compound	space group	system	functional	remark	result
K4ZnN2	R-3m	-	ML-r2SCAN and r2SCAN+rVV10	-	static relative permittivity 8.1
Ga2O3–ZnO–WO3 glass (30.7 mol% Ga2O3, 39.2 mol% ZnO, 30.1 mol% WO3)	-	-	ML-r2SCAN+rVV10	a learned potential made the glass	Young modulus 67 GPa
Sc4GeOSe6	P63mc	-	ML-r2SCAN	without LO-TO splitting	maximum zone-center phonon frequency (no LO-TO splitting) 426 1/cm
Mo3Sn on amorphous HfSiO4	-	-	ML-r2SCAN	a learned potential made the glass; this method failed a lab check	eWF 4.37 eV
Cu5Al3	P63/mcm	-	ML-r2SCAN	-	predicted E_g 0.00 eV
Ca3Fe4Ga4	I-43m	(211) surface	ML-r2SCAN	-	work function Φ 3.34 eV
TiRu on BAs(001)	-	-	ML-r2SCAN with HSE06 band edges	this method failed a lab check	Schottky barrier Φ_n 1.14 eV
hexagonal SrAs(10-10) contacted by hexagonal Mg(0001), lattice match 2	-	-	ML-r2SCAN+rVV10 with HSE06 band edges	this method failed a lab check	Schottky barrier Φ_n -0.12 eV
Sr(OH)Cl	I41/a	-	ML-r2SCAN	-	effective hole mass 5.2 m_0
HfPu2AsN5	I4/mcm	-	ML-HSE06	-	predicted E_g 0.28 eV
Gd2CuW3SO16	C2/c	-	ML-r2SCAN	-	effective mass of electrons 22.9 m_0
amorphous Si65Ge23Al12 oxynitride with 20% N	-	-	ML-r2SCAN with HSE06's shift	a learned potential made the glass; this method failed a lab check	predicted E_g (Tauc) 4.90 eV
Fm-3m LiF(100) on Pm-3m PbTiO3(100)	-	-	ML-r2SCAN+rVV10 with HSE06 band edges	-	hole barrier from LiF into PbTiO3 -3.50 eV
Nb2CoIrGa2	Pm	-	ML-r2SCAN	-	effective mass of electrons 0.52 m_0
HfSiS/PtTe2 monolayer	-	-	ML-r2SCAN+rVV10 with HSE06 band edges	this method failed a lab check	Schottky barrier Φ_n 0.82 eV
La5Y3Sc2Mn10	Pmma	-	ML-r2SCAN	-	formation energy from the elements 0.03 eV/atom
TaNb14Al(103) slab	P4/mmm	-	ML-r2SCAN	-	adsorption energy of NH3 calculated with the r²SCAN functional -1.14 eV
Ba2TiSiP4	C2	-	ML-QSGW	-	predicted E_g 1.62 eV
Ti3Ta2B6(150) slab	Cmmm	-	ML-r2SCAN	-	work function Φ 4.36 eV
Na3MgTaO5	P-1	-	ML-HSE06	-	predicted E_g 5.88 eV
AlP/GaSb0.5As0.5 on a (001) GaP substrate	-	-	ML-HSE06+SOC	this method failed a lab check	hole barrier from AlP into GaAs0.5Sb0.5 -1.94 eV
Al4GeS4	Pa-3	-	ML-r2SCAN+rVV10	-	shear modulus G 32.0 GPa
La2Ti3O9(100) slab	P21/m	from the bulk band edges	ML-r2SCAN	-	VBM depth below vacuum 6.22 eV
MgZr3W2Re6	P3m1	-	ML-r2SCAN	-	compression modulus 246 GPa
Pt(001) on TaN(10−11) (ε-TaN structure)	-	-	ML-r2SCAN+rVV10	this method failed a lab check	work of separation 4.25 J/m²
Ru3Au7(211) slab	Im-3m	-	ML-r2SCAN	-	work function Φ 5.03 eV
Sm3Sc4Tl3GaHg3Pd3	Fmmm	-	ML-r2SCAN	-	formation energy from the elements -0.62 eV/atom
La5TiCu6	Pmm2	La–Ti antisite pair, charge: 0	ML-r2SCAN	-	swap energy ΔE_swap for two nearby atoms 0.80 eV
Sc0.58Si0.42O1.08N0.42 glass	-	-	ML-r2SCAN	a learned potential made the glass	predicted electronic gap counting tail states 3.18 eV
K2Ce(VO4)2	I41/amd	-	ML-HSE06	-	high-frequency dielectric constant 3.55
Ga3Cr gate on HfO2	-	-	ML-r2SCAN	a learned potential made the glass; this method failed a lab check	eWF 3.83 eV
Nb2Se3	C2/m	Se_i migration, path: the easiest	ML-r2SCAN+rVV10 on a learned potential's paths	-	E_m 0.40 eV